# Surrogate-model predictions for known or invented materials

| crystal | functional | remark | result |
|---|---|---|---|
| glassy Te–Y–O–N (35.2 at.% Te, 2.2 at.% Y, 40 at.% O and 22.5 at.% N) | ML-hybrid DFT (HSE06) | a learned potential made the glass | predicted electronic band gap taking tail states into account 2.57 eV |
| glassy SnAsSe (atomic ratio Sn:As:Se = 14:14:72) | ML-hybrid DFT (HSE06) | a learned potential made the glass | predicted gap without tail states 1.92 eV |
| amorphous Si64Ti36 oxide | ML-DFT (r2SCAN) | a learned potential made the glass | predicted electronic band gap taking tail states into account 3.40 eV |
| amorphous Si63La31Zr6 oxide | ML-DFT (r2SCAN) | a learned potential made the glass | predicted electronic band gap taking tail states into account 4.45 eV |
| glassy GeSbTeSe (atomic ratio Ge:Sb:Te:Se = 34:5:41:20) | ML-r²SCAN+D3 | a learned potential made the glass | predicted gap without tail states 1.07 eV |
| glassy AsSbS (atomic ratio As:Sb:S = 12:10:78) | ML-hybrid DFT (HSE06) | a learned potential made the glass | predicted gap without tail states 2.44 eV |
| glassy GaGeSiS (atomic ratio Ga:Ge:Si:S = 11:35:6:48) | ML-hybrid DFT (HSE06) | a learned potential made the glass | predicted gap without tail states 2.10 eV |
| glassy Si–Ta–O–N (22.3 at.% Si, 13.1 at.% Ta, 38.7 at.% O and 25.8 at.% N) | ML-DFT (r2SCAN) | a learned potential made the glass | predicted electronic band gap taking tail states into account 2.36 eV |
| amorphous S66Sc23Al11 oxynitride with 26% N | ML-hybrid DFT (HSE06) | a learned potential made the glass | predicted electronic band gap taking tail states into account 4.14 eV |
| glassy GeSbS (atomic ratio Ge:Sb:S = 29:11:60) | ML-hybrid DFT (HSE06) | a learned potential made the glass | predicted gap without tail states 2.59 eV |
| glassy Si17.2La11.7Al7.7O63.4 | ML-hybrid DFT (HSE06) | a learned potential made the glass | predicted electronic band gap taking tail states into account 5.70 eV |
| amorphous 90.1SiO$_{2}$–5.5Sc$_{2}$O$_{3}$–4.4La$_{2}$O$_{3}$ (mol%) | ML-DFT (r2SCAN) | a learned potential made the glass | predicted electronic band gap taking tail states into account 4.53 eV |
| glassy Si–Mg–Sc–O–N (26.2 at.% Si, 9.4 at.% Mg, 5.3 at.% Sc, 37.8 at.% O and 21.3 at.% N) | ML-hybrid DFT (HSE06) | a learned potential made the glass | predicted electronic band gap taking tail states into account 4.23 eV |
| glassy GaGeS (atomic ratio Ga:Ge:S = 13:18:69) | ML-r²SCAN+D3 | a learned potential made the glass | predicted gap without tail states 2.09 eV |
| glassy TeSe (atomic ratio Te:Se = 5:95) | ML-r²SCAN+D3 | a learned potential made the glass | predicted gap without tail states 1.56 eV |
| glassy GeAsTeSe (atomic ratio Ge:As:Te:Se = 4:51:18:27) | ML-r²SCAN+D3 | a learned potential made the glass | predicted gap without tail states 1.34 eV |